Estimates, from a fitted model

Columns: ML-estimated average atomic volume [Å³/atom]; ML-estimated thermal conductivity κ [W/(m K)]; ML-estimated linear expansion coefficient [10⁻⁶/K]; ML-estimated Young's modulus [GPa]
Ta₂Pb₂S₄N₄O₉: 15.74, 1.33, 16.9, 56
YVS₂O₈: 12.51, 2.49, 12.7, 85
CaSrSi₄O₄N₄: 12.37, 3.81, 7.1, 162
Na₂CrAg₆C₂O₉: 13.24, 0.77, 20.4, 53
RbNa₃Se₂: 28.5, 1.99, 31.5, 31.9
CsScO₂: 18.71, 2.36, 13.3, 90
Cs₃Fe₃Se₇: 31.4, 1.59, 24.0, 21.9
NaBH₁₁P₂Zn: 11.18, 1.22, 30.0, 21.9